A fitted model's guesses (not simulated directly)

Crystal & Space group & Functional & Highest polar longitudinal frequency [cm-1] \\
\hline
SrS2 & C2/c & ML-r²SCAN+rVV10 and r²SCAN & 403 \\